# Machine-learning estimates (not calculations)

Formula; Symmetry; Functional; Hydrostatic bulk modulus [GPa]
Rh2NiIn; No. 123; ML-r²SCAN; 192
CuZnOsO4; Imma; ML-r²SCAN; 161
Ti2AuAs; No. 166; ML-r²SCAN; 127
VWCr2; No. 225; ML-r²SCAN; 210
PdPt6Al; P4/mmm; ML-r²SCAN; 248
ZnSeO4; P2/c; ML-r²SCAN; 150
Ca3Ga6Ni7GeO21; R-3c; ML-r²SCAN+U; 149
Y3Pt8Ag; No. 160; ML-r²SCAN; 177
Re2O4F; No. 9; ML-r²SCAN+U; 147
Sb6O; No. 12; ML-r²SCAN; 28
Rh6In2Sn3Si2; No. 65; ML-r²SCAN; 150
LaMgBrIn; No. 216; ML-r²SCAN; 44